# Approximate values from a learned model

According to an ML model of the study of adsorption in HSE06+D4 (starting from r²SCAN's structures), a (001)-oriented orthorhombic Ca$_3$NiSn$_7$ surface (space group Amm2) has an E$_{ads}$(H) from HSE06+D4 of -0.09 eV.

At the ML-RPBE level, a (111)-oriented cubic MnSn$_7$ surface (space group Fm$\bar{3}$m) shows a DFT-RPBE adsorption energy E$_{ads}$ of H of 0.33 eV.

At the ML-RPBE level, the (21-31) surface of Sr5Ge7 (space group P-62m) shows a DFT-RPBE adsorption energy E$_{ads}$ of N of 0.05 eV.

According to an ML model of the study of adsorption in HSE06+D4 (starting from r²SCAN's structures), a (20$\bar{2}$1)-oriented hexagonal SrPd$_3$Cu$_2$ surface (space group P6/mmm) has an E$_{ads}$(N) from HSE06+D4 of 0.63 eV.

According to ML-DFT-r2SCAN, the (012) surface of Ag4Ga5Al (space group P2/m) has a r²SCAN ΔE$_{ads}$(F) of -1.24 eV.

At the ML model of the study of adsorption in HSE06 (starting from r²SCAN's structures) level, the (0001) surface of AgMo6S8 (space group R-3) shows an adsorption energy E$_{ads}$ of F at the HSE06 level of 0.05 eV.

At the ML-RPBE level, the (112) surface of NbCoPtSn (space group P42/mmc) shows a DFT-RPBE adsorption energy E$_{ads}$ of H of -0.49 eV.

At the ML-RPBE level, a (001)-oriented orthorhombic TiOs$_3$O$_8$ surface (space group Immm) shows a DFT-RPBE adsorption energy E$_{ads}$ of Cl of -0.57 eV.

At the ML-DFT-r2SCAN level, a (10$\bar{1}$1)-oriented rhombohedral Mg$_2$Si surface (space group R$\bar{3}$) shows a r²SCAN ΔE$_{ads}$(N) of -0.09 eV.

At the ML-DFT-r2SCAN level, a (010)-oriented monoclinic Ti$_5$TaO$_{12}$ surface (space group C2/m) shows a *H$_2$O adsorption energy ΔE from r2SCAN of -1.00 eV.

At the ML model of the study of adsorption in HSE06+D4 (starting from r²SCAN's structures) level, a (102)-oriented orthorhombic Zr$_2$RhAs surface (space group Pmc2$_1$) shows an E$_{ads}$(O) from HSE06+D4 of -2.78 eV.

At the ML-RPBE level, a (310)-oriented tetragonal Mn$_4$ReGe$_{10}$ surface (space group I4/m) shows a *CO adsorption energy ΔE from RPBE of -1.34 eV.